Values estimated by a neural network for known or invented materials

Q: What does ML-r2SCAN+rVV10 give for Na<sub>3</sub>Co<sub>7</sub>Sb<sub>3</sub>H<sub>3</sub>O<sub>20</sub> [P-3m1, #164]?
A: The estimated bandgap is 1.17 eV.

Q: What does ML-LDA give for a SrCa<sub>2</sub>NiZn<sub>2</sub>Si<sub>3</sub>(112) slab [Cmcm, #63]?
A: The specific surface energy is 1.09 J/m2.